# Estimates from a network trained on simulations for real and hypothetical materials (not calculations)

crystal	symmetry	theory	product of resistivity and electron mean free path along the most favourable axis [×10⁻¹⁶ Ω m²]
LiTi4Ni7Sn2 intermetallic	R-3m	ML-r²SCAN	17
WGa intermetallic	Pmma	ML-r²SCAN	11
Ni7Au2 intermetallic	P-31m	ML-r²SCAN	7
Mg14PdIn intermetallic	P4/mmm	ML-r²SCAN	12
Bi2BeSn3 intermetallic	R-3m	ML-r²SCAN	15
cobalt aluminum germanide (Co4Al5Ge)	C2/m	ML-r²SCAN	11
Zr5Sc3Ta6MoC15	Cm	ML-r²SCAN	19
InZn4Ir5 intermetallic	P4/mmm	ML-r²SCAN	8
nickel cobalt palladium telluride (NiCoPd2Te6)	R3	ML-r²SCAN	20
radium silver tin phosphide (RaAg2SnP2)	P-3m1	ML-r2SCAN+rVV10	139
SrTh2YS4	P2/m	ML-r²SCAN	13
magnesium ruthenium phosphide (MgRuP)	P4/nmm	ML-r²SCAN	13
Hf3Ti3CuP3	P2/c	ML-r²SCAN	13
La4Sc6Rh10Au15 intermetallic	Pbam	ML-r²SCAN	18
barium actinium mercury sulfide (BaAcHgS4)	R-3m	ML-r²SCAN	28
Sr3MgAu3	C2/m	ML-r²SCAN	22